Machine-learning estimates for known or invented materials (not first-principles results).

Task: estimate the ML-DFT (r2SCAN) result for one gallium and one phosphorus atom with their lattice sites swapped in BiGa5P4 (Pm) (charge: 0).
Answer: energy cost of swapping two nearby atoms 1.42 eV